{"formula": "SnSb5Te6", "sg": "C2/m", "case": "(131) surface", "xc": "ML-r2SCAN+rVV10", "work function [eV]": 4.3}